Estimates for ideal, clean interfaces

compound & method & remark & work of separation [J m⁻²] \\
\hline
3C-Ag(110) on orthorhombic V₃B₄(110) & surrogate r2SCAN+rVV10 & - & 2.5 \\
face-centered cubic Ac(111) on cubic VH₂(111) & surrogate r2SCAN+rVV10 & - & 1.87 \\
tetragonal VNi₃(001) on orthorhombic Ba₂ZnSb₂(010) & surrogate r2SCAN+rVV10 & this method failed a lab check: work of separation & 1.71 \\
rhombohedral InBO₃(101̄4) on SiO₂(100) [I4̄2d] & surrogate r2SCAN+rVV10 & - & 2.1 \\
P2/c GdTaO4(001) on R-3m NaN3(01-12) & surrogate r2SCAN+rVV10 & - & 0.82 \\
hexagonal TaB₂(0001) on marcasite-type NiSb₂(101) & surrogate r2SCAN+rVV10 & - & 3.07 \\
tetragonal AgInS₂(101) on cubic CsBr(110) & surrogate r2SCAN+rVV10 & - & 0.37 \\
Fm-3m Ni(111) on R-3 MgPSe3(0001) & surrogate r2SCAN+rVV10 & this method failed a lab check: work of separation & 1.42 \\
TiSi₂(021) [Cmcm] on hexagonal Hf₅Si₃(101̄0) & surrogate r2SCAN+rVV10 & - & 3.64 \\
P63mc ZnO(11-20) on Pnma BeAl2O4(101) & surrogate r2SCAN+rVV10 & - & 1.68 \\
cubic Fe(110) on TiSi₂(010) [Cmcm] & surrogate r2SCAN+rVV10 & - & 4.39 \\
hexagonal NiAs(101̄0) on orthorhombic inverse perovskite Sr₃SiO(100) & surrogate r2SCAN+rVV10 & this method failed a lab check: work of separation & 1.69 \\
P63/mmc Co(0001) on P42/mnm RuO2(100) & surrogate r2SCAN+rVV10 & - & 3.05 \\
P6/mmm LaCu2(0001) on Pmn21 TaIrTe4(001) & surrogate r2SCAN+rVV10 & - & 1.34 \\
Bi(0001) on ZrO2(100) (polar orthorhombic hafnia structure) & surrogate r2SCAN+rVV10 & this method failed a lab check: a work of adhesion's change between two substrates & 0.38 \\
monoclinic MoO₂(010) on tetragonal TaO₂(101) & surrogate r2SCAN+rVV10 & - & 2.01 \\